Rough figures, taken from calculations and perturbed at random.

[approximate HSE06 hybrid DFT] The migration barrier in all three dimensions for diffusion of interstitial tantalum in bixbyite Y2O3 (Ia-3, No. 206, charge state +2, unpaired electrons: 3) (remark: If the spin changes on the way, to 1 unpaired electrons, the barrier in r2SCAN could be as low as 2.12 eV; If the spin changes on the way, to 1 unpaired electrons, the barrier in HSE06 could be as low as 2.26 eV) is about 2.3 eV.
The diffusivity activation energy EA that approximate r2SCAN meta-GGA assigns to Mg migration by the vacancy mechanism in Cu (Fm-3m, fcc, on Cu's site, paired with a vacancy of Cu) is about 1.7 eV.
Our approximate HSE06 hybrid DFT estimate of the complex binding energy for Fermi level in the middle of the gap (energy cost of separating the pair) for a substitutional germanium impurity at the zirconium site complexed with a zirconium vacancy in monoclinic ZrO2 (P2_1/c, No. 14) (remark: Ge_Zr–v_Zr(-4) may not be converged; v_Zr can rearrange into a lower defect) is about 0.7 eV.
Property: conduction-band edge of AgGaS2 above that of ZnSnP2; system: a film of tetragonal AgGaS2 (101) on tetragonal ZnSnP2 (100); approximate r2SCAN+rVV10 with HSE06 band edges value: -0.13 eV.
The approximate HSE06 hybrid DFT data give the metastable charge-state transition level (+/0) under the CBM for Y on Ge's site next to a vacancy of O in α-quartz GeO2 (P3121) as 1.66 eV.
For the E_seg (bulk → site) for In for Si in plane 3 (site 4, with 4 Si as neighbours) at a contact of amorphous Ti0.33Si0.67 on Si, sample 2, the approximate r2SCAN (VASP, unrelaxed, k points: 2, spin orbit: False) value is about -0.76 eV.
We report the approximate r2SCAN meta-GGA minimum segregation energy for Cr in Cu at 800 K as -0.22 eV.
